crystal	symmetry	method	result
Al23GdGe6O48	No. 6	ML-HSE06 hybrid DFT	predicted band gap with spin-orbit coupling 5.48 eV
BMg2O6Zn	No. 1	ML-r2SCAN+U	predicted least direct gap slope with log volume 0.30 eV